Throughout this document, values are a machine-learned model's estimates of what the named functional would produce, not calculations or measurements. Some random noise has been added.

According to ML-predicted r2SCAN, the segregation energy (best interface site versus semiconductor bulk, negative values favour pile-up) for the Hf interstitial at the interface between ScNi2Ga and Si(111) (remark: an idealized interface) equals -2.0 eV.
Within ML-predicted r2SCAN, the segregation energy (energy change on moving the dopant from inside the semiconductor to its most stable interface site) for one Cu atom in an interstitial position sitting between the Sb film and the SiGe(110) surface (remark: an idealized interface) comes to -1.6 eV.
The segregation energy for an interstitial Co atom at the plane of contact between TaIr3 and Si(110) (remark: an idealized interface), according to ML-predicted r2SCAN, is -2.2 eV.
For the Er5Si3/Ge(111) interface with a single Al atom replacing Ge (remark: an idealized interface), the interface segregation energy at the ML-predicted r2SCAN level of theory is -0.41 eV.
The value we adopt for the ML-predicted r2SCAN dopant segregation energy of the Al interstitial at the plane of contact between Au and Si(001) (remark: an idealized interface) is about -2.9 eV.
What does ML-predicted r2SCAN give for the segregation energy (best interface site versus semiconductor bulk, negative values favour pile-up) of an interface between Au and Ge(110) containing Zn on the Ge sublattice (remark: an idealized interface)? -1.1 eV.
For one O atom in an interstitial position at the plane of contact between Pt3Pb and Si(001) (remark: an idealized interface), we find the ML-predicted r2SCAN energy of segregation (dopant at the optimal interface site minus dopant in the semiconductor) to be -0.4 eV.
Within ML-predicted r2SCAN, the segregation energy for an extra Na atom between lattice sites at the boundary between Si(111) and a film of Nb3Ir (remark: an idealized interface) comes to about -1.66 eV.
For an extra O atom between lattice sites at the amorphous Sc0.6La0.4O1.5/Si(001) interface (remark: an idealized interface; a learned potential made the glass), we find the ML-predicted r2SCAN interfacial dopant segregation energy to be about -1.5 eV.
The dopant segregation energy (positive if the dopant prefers the semiconductor interior to every interface site) obtained with ML-predicted r2SCAN for one N atom in an interstitial position at the interface of TiAl2 on Si(110) (remark: an idealized interface) is -2.3 eV.
The ML-predicted r2SCAN prediction for the bulk-to-interface segregation energy of substitutional Al located at the Si(001)/amorphous Y0.6B0.4O1.5 boundary (remark: an idealized interface; a learned potential made the glass) is about -0.8 eV.
Evaluating the segregation energy (energy change on moving the dopant from inside the semiconductor to its most stable interface site) for the VCoSi/SiGe(110) interface with the B interstitial (remark: an idealized interface) with ML-predicted r2SCAN gives -4.2 eV.
Entry for a single Cu interstitial at the plane of contact between Al and Si(001) (remark: an idealized interface): ML-predicted r2SCAN segregation energy per dopant atom = -1.5 eV.
Applied to an extra Al atom between lattice sites at the plane of contact between ZrMo2 and Ge(111) (remark: an idealized interface), ML-predicted r2SCAN gives the interface segregation energy (referenced to the dopant inside the semiconductor, negative if the best interface site attracts it) as -2.35 eV.
In the ML-predicted r2SCAN description of a single N interstitial sitting between the Sc5Si3 film and the SiGe(001) surface (remark: an idealized interface), the segregation energy is about -2.6 eV.
The best-site segregation energy (interface minus semiconductor interior) for Mg occupying one Si site at the interface that Si(001) forms with Li (remark: an idealized interface), according to ML-predicted r2SCAN, is about -3.0 eV.
For Sb on a host lattice site at the interface of Ge(110) with an overlayer of HfGe (FeB type) (remark: an idealized interface), the segregation energy (dopant energy at the best interface site minus that inside the semiconductor) expected from ML-predicted r2SCAN is about -1.3 eV.
Note on ScSi on Ge(110) with substitutional Se on the Ge site at the interface (remark: an idealized interface): segregation energy per atom (most stable interface position minus a position inside the semiconductor) with ML-predicted r2SCAN is -2.2 eV.
